* AsTe2 [P21], (10-1) surface, from the bulk band edges: ML-DFT-HSE06 ionization energy 4.99 eV
* orthorhombic Cs₂TiS₃ [Cmcm, No. 63], (1 3 0) surface plane, from the bulk band edges: ML-DFT-HSE06 ionization energy 4.84 eV
* tetragonal NaLuMo₂O₈ [I-4, No. 82], (1 1 4) surface plane, from the bulk band edges: ML-DFT-r2SCAN ionization energy 7.98 eV
* tetragonal ZrAg₄Ge₃O₁₆ [I4₁md, No. 109], (1 0 0) surface plane, from the bulk band edges: ML-DFT-HSE06 ionization energy 7.99 eV
* tetragonal Cs₄TlSbBr₁₂ [I4₁/amd, No. 141], (0 0 1) surface plane, from the bulk band edges: ML-r2SCAN+rVV10 ionization energy 6.07 eV
* monoclinic CdSi₂O₅ [C2/c, No. 15], (0 0 1) surface plane, from the bulk band edges: ML-DFT-HSE06 ionization energy 7.71 eV
* orthorhombic Ca₅I₄Cl₆ [Ibam, No. 72], (0 1 1) surface plane, from the bulk band edges: ML-DFT-HSE06 ionization energy 7.38 eV
* tetragonal Mn₂BeAs₂ [P4₂/nmc, No. 137], (0 0 1) surface plane, from the bulk band edges: ML-DFT-r2SCAN ionization energy 4.67 eV